# Values estimated by a neural network (not calculations)

monoclinic CsP3AuI7F6 in C2/c, No. 15, (11-1) facet / ML-r2SCAN+rVV10 / IP: 6.2 eV
monoclinic Ti2GaSc3O10 in P2_1, No. 4 / ML-r2SCAN+U / estimated band gap: 3.5 eV